In2Zn3O4 (P-3m1) by ML-DFT-r2SCAN -> K_0 90 GPa
Pt (111)/fluorite-type CoSi2 (110) by ML-r²SCAN+rVV10 (remark: this method failed a lab check) -> interface separation energy 4.46 J m-2
Sn2Sc2O7 (P31m) by ML-DFT-HSE06 -> clamped-ion dielectric permittivity ε(∞) 3.90
ScHf2Li5S8 (I-42m), at 300 K by ML-r²SCAN+rVV10 -> lattice thermal conductivity κ_pure of isotopically pure material 2.46 W/(m·K)
Zr3Ir on amorphous Al2O3 by ML-DFT-r2SCAN (remark: a learned potential made the glass) -> unrelaxed work of adhesion 3.37 J m-2
ScZnKSe3 (Cmcm), (011) facet by ML-r²SCAN+rVV10 -> specific surface energy 0.50 J m-2
Ti2O9P2 (Cmce), V_P[0] defect, P-rich by ML-DFT-r2SCAN -> energy of formation 12.29 eV
SnSc2Te (C2/c), (31-1) facet by ML-r²SCAN+rVV10 -> specific surface energy 0.75 J m-2
Zr3Se2 (I4/mmm), (102) surface by ML-RPBE -> RPBE ΔE_ads(*N) -2.22 eV
BeCr2Ag3Se6 (C2/m) by ML-DFT-HSE06 -> predicted E_gap 0.00 eV
VInO4 (I41/a), interstitial vanadium by ML-DD-RSH-CAM (remark: further charges may be stable) -> acceptor level (0/-) above E_v 3.51 eV
Ru3Cd2O8 (C2/m) by ML-DFT-r2SCAN -> shear modulus 39.6 GPa
CdPb3Sb4O14 (P31m) by ML-r²SCAN, quasi-harmonic to first order -> r²SCAN orientation-averaged coefficient of linear thermal expansion at 300 K 6.2 ppm/°C
amorphous Si14As9Te37S40 by ML-DFT-HSE06 (remark: a learned potential made the glass) -> predicted E_g (without band tails) 1.89 eV
Y2Sr3Ba9Se3S12 (P4/mmm) by ML-r²SCAN and r²SCAN+rVV10 -> clamped-ion dielectric permittivity ε(∞) 4.68
Ti2Ru3Ge (Cmmm) by ML-DFT-r2SCAN -> K_0 241 GPa
Y2As3Se (P21/m) by ML-r²SCAN+rVV10 -> heat of formation -1.39 eV per atom
thoreaulite (Ta2SnO6) by ML-r²SCANh -> static ε_r 56.0
CsKAc2Cr4O16 (P-3m1) by ML-DFT-HSE06 -> clamped-ion dielectric permittivity ε(∞) 3.00
Na4Sc3Ge3O13H (Cc) by ML-DFT-r2SCAN -> predicted E_gap 4.59 eV
CaLiH3 (P4/nmm) by ML-DFT-r2SCAN -> shear modulus 34.2 GPa
Bi2IrNi (Pmn21) by ML-DFT-r2SCAN -> K_0 110 GPa
Cd3Ta on amorphous Al2O3 by ML-DFT-r2SCAN (remark: a learned potential made the glass; this method failed a lab check) -> effective work function 3.84 eV
ZnCs2SiO4 (Cmc21) by ML-DFT-r2SCAN (remark: without LO-TO splitting) -> top zone-centre optical mode 949 1/cm
amorphous SiO2/HfO2 with an oxide layer of 75% Sr and 25% Al by ML-DFT-r2SCAN (remark: a learned potential made the glass; this method failed a lab check; the HfO2 is largely crystalline) -> gate threshold voltage shift -0.889 V
Ni2In on AlP(001) by ML-r²SCAN with HSE06 band edges (remark: this method failed a lab check) -> n-type Schottky barrier height 0.77 eV
AgMn (Pm-3m), (210) facet by ML-DFT-r2SCAN -> workfunction 4.07 eV
AuAg3Se2 (R32), Ag_Au defect, in the growth that favours it most by ML-r²SCAN+rVV10 with HSE06 band edges (remark: further charges may be stable) -> defect formation energy at mid-gap 0.06 eV
Li8ZrO6 (R-3) by ML-DFT-r2SCAN -> shear modulus 68 GPa
PbSe3 (Pnma) by ML-r²SCAN+rVV10 -> heat of formation -0.25 eV per atom
non-crystalline B2O3–SiO2–P2O5 (42.4 mol% B2O3, 40 mol% SiO2, 17.6 mol% P2O5) by ML-r²SCAN+rVV10 (remark: a learned potential made the glass) -> formation energy -2.56 eV per atom
Sn2AuNaTe2Se (P63mc) by ML-HSEsol -> predicted E_gap 0.57 eV